Within ML-DFT (r2SCAN), SnLa₃Ba₃S₈ in No. 166 is found to have a bulk modulus B of 49.5 GPa. BaCaRh2O6 in P1 was studied in ML-DFT (r2SCAN), where its bulk modulus B equals 121 GPa. Within ML-DFT (r2SCAN), SnMg in No. 166 is found to have a bulk modulus B of 47.1 GPa. Within ML-DFT (r2SCAN), Ta₃KO₈ in No. 14 is found to have a bulk modulus B of 90 GPa. Within ML-DFT (r2SCAN), In₂FeSi₂ in No. 44 is found to have a bulk modulus B of 75 GPa. Zn₃Cu₂La₂ in No. 12 was studied in ML-DFT (r2SCAN), where its bulk modulus B equals 69 GPa. Ir₄Fe₃Cr₂Ba₄O₂₂ in No. 160 was studied in ML-r2SCAN+U, where its bulk modulus B equals 142 GPa. Sr2Pd4Bi3 in Cmce was studied in ML-DFT (r2SCAN), where its bulk modulus B equals 74 GPa. Li7Zr7Zn2Si2 in P4mm was studied in ML-DFT (r2SCAN), where its bulk modulus B equals 58 GPa. Within ML-DFT (r2SCAN), IrSr₆Ba₂ in No. 225 is found to have a bulk modulus B of 12.5 GPa. Within ML-DFT (r2SCAN), SnRh₃La₂ in No. 166 is found to have a bulk modulus B of 122 GPa. In₄PdNi₁₅ in No. 8 was studied in ML-DFT (r2SCAN), where its bulk modulus B equals 175 GPa.